Machine-learning estimates, not calculations

We ran surrogate r2SCAN+rVV10 on orthorhombic Cu2SnTe3(010) on a D8m pentatungsten trisilicide (101) substrate and found that its work of separation is 2 J m-2. We ran surrogate r2SCAN+rVV10 on delafossite PtCoO2(0001) on a B1 lithium fluoride (100) substrate (remark: this method failed a lab check: work of separation) and found that its work of separation is 1 J m-2. When monoclinic niobium diarsenide (20-1) on a face-centered cubic rhodium(111) substrate is calculated with surrogate r2SCAN+rVV10, the work of separation is 3.5 J m-2. When Pm-3m LaCd(110) on Pm-3m SrTl(110) is calculated with surrogate r2SCAN+rVV10, the work of separation is 1.7 J m-2. We ran surrogate r2SCAN+rVV10 on D0a Cu3Al(001) on a tetragonal germanium dioxide (100) substrate (remark: this method failed a lab check: work of separation) and found that its work of separation is 1.1 J m-2. When orthorhombic dinickel silicide (100) on an orthorhombic AlGaN2(010) [wurtzite (10-10)] substrate is calculated with surrogate r2SCAN+rVV10 (remark: this method failed a lab check: work of separation), the work of separation is 2.7 J m-2. When Pnma SrRuO3(100) on Fd-3m TiW(110) [bcc (110)] is calculated with surrogate r2SCAN+rVV10, the work of separation is 3.7 J m-2. We ran surrogate r2SCAN+rVV10 on R-3m KErS2(10-11) on Pna21 ZnCl2(110) and found that its work of separation is 0.7 J m-2. We ran surrogate r2SCAN+rVV10 on cubic YbHg(110) on a L12-ordered CuAu3(100) substrate and found that its work of separation is 2.6 J m-2. When α-Li2O(111) on an orthorhombic Ag2GeS3(010) substrate is calculated with surrogate r2SCAN+rVV10, the work of separation is 0.7 J m-2. When rhombohedral KLaO2(0001) on a post-perovskite CaPtO3(010) substrate is calculated with surrogate r2SCAN+rVV10, the work of separation is 1 J m-2. When the chromium(110)/cadmium fluoride (111) interface is calculated with surrogate r2SCAN+rVV10 (remark: this method failed a lab check: a work of adhesion's change between two substrates), the work of separation is 1.7 J m-2. We ran surrogate r2SCAN+rVV10 on orthorhombic Ta3S2(010) on a tetragonal lanthanum copper oxysulfide (001) substrate (remark: this method failed a lab check: work of separation) and found that its work of separation is 0.8 J m-2. We ran surrogate r2SCAN+rVV10 on cubic cesium hydride (100) on a rhombohedral antimony telluride (0001) substrate and found that its work of separation is 0.3 J m-2. When hexagonal Ru2B3(10-12) on an AlB2-type ytterbium disilicide (11-20) substrate is calculated with surrogate r2SCAN+rVV10, the work of separation is 3 J m-2. We ran surrogate r2SCAN+rVV10 on orthorhombic chrome carbide (100) on a tetragonal TiGa3(001) substrate and found that its work of separation is 4 J m-2.